Si0.852N0.148:H glass (19 at.% H, mass density 2.060 g cm⁻³)
functional: ML-r2SCAN+rVV10
remark: a learned potential made the glass
formation energy: 0.0 eV atom⁻¹

Hf-Al-Si-Zr-O glass (cation ratio Hf:Al:Si:Zr = 32:30:24:14)
functional: ML-r2SCAN+rVV10
remark: a learned potential made the glass
formation energy: -3.4 eV atom⁻¹

amorphous Te55Rh32Ga13 oxide
functional: ML-r2SCAN+rVV10
remark: a learned potential made the glass
formation energy: -1.3 eV atom⁻¹

germanium-antimony-tellurium-selenium glass (24 at.% Ge, 20 at.% Sb, 31 at.% Te and 25 at.% Se)
functional: ML-r2SCAN+rVV10
remark: a learned potential made the glass
formation energy: 0.0 eV atom⁻¹

amorphous Mo35Zn32Al33
functional: ML-r²SCAN
remark: a learned potential made the glass
formation energy: 0.0 eV atom⁻¹

silicon lanthanum oxynitride glass (La/(Si+La) = 0.09, N/(N+O) = 0.06)
functional: ML-r2SCAN+rVV10
remark: a learned potential made the glass
formation energy: -2.9 eV atom⁻¹

non-crystalline molybdenum-copper (55 at.% Mo and 45 at.% Cu, mass density 1.743 g cm⁻³)
functional: ML-r2SCAN+rVV10
remark: a learned potential made the glass
formation energy: 0.4 eV atom⁻¹

non-crystalline iron-tungsten-boron (74 at.% Fe, 14 at.% W and 12 at.% B)
functional: ML-r²SCAN
remark: a learned potential made the glass
formation energy: 0.2 eV atom⁻¹

amorphous Ta77Ti17Sr6 oxide
functional: ML-r2SCAN+rVV10
remark: a learned potential made the glass
formation energy: -3.1 eV atom⁻¹

non-crystalline tantalum-zinc-zirconium (63 at.% Ta, 25 at.% Zn and 12 at.% Zr)
functional: ML-r²SCAN
remark: a learned potential made the glass
formation energy: 0.1 eV atom⁻¹

P-Si-B-O glass (cation ratio P:Si:B = 46:40:14)
functional: ML-r2SCAN+rVV10
remark: a learned potential made the glass
formation energy: -2.6 eV atom⁻¹

Hf-Si-La-O glass (cation ratio Hf:Si:La = 54:27:19)
functional: ML-r2SCAN+rVV10
remark: a learned potential made the glass
formation energy: -3.5 eV atom⁻¹

amorphous Si47Nb24B19Mg10 oxynitride with 60% N
functional: ML-r2SCAN+rVV10
remark: a learned potential made the glass
formation energy: -1.7 eV atom⁻¹

amorphous Si62Nb27Ge11 oxynitride with 55% N
functional: ML-r2SCAN+rVV10
remark: a learned potential made the glass
formation energy: -1.7 eV atom⁻¹

amorphous Co71Hf16B13
functional: ML-r²SCAN
remark: a learned potential made the glass
formation energy: -0.1 eV atom⁻¹

amorphous Si73Na17Ta10 oxide
functional: ML-r2SCAN+rVV10
remark: a learned potential made the glass
formation energy: -2.9 eV atom⁻¹